Rough figures, taken from calculations and perturbed at random

monoclinic HfO2 [P21/c], Sn at a Hf site beside S at an O site | approximate HSE06 (remark: S_O–Sn_Hf(+8) has rearranged away from the named sites; the host may rearrange around S_O–Sn_Hf(+8); S_O–Sn_Hf(+8) may not be converged; S_O(+8) may not be converged; a level of S_O–Sn_Hf may be missing) | pair binding energy for a Fermi level at the host's own trapped hole's level -0.12 eV